Surrogate-model predictions for materials that may not exist:

Calculations on the SnAu2Al(110) surface (space group Fm-3m) with ML-DFT (LDA) yield a WF of 4.75 eV.